Machine-learning estimates, not calculations

Formula & System & Functional & Binding energy of the complex (neutral pair from neutral constituents, > 0 is attractive) [eV] \\
\hline
wurtzite gallium nitride & interstitial C adjacent to interstitial F (C_i–F_i) & surrogate hybrid DFT (HSE06) & 2.79 \\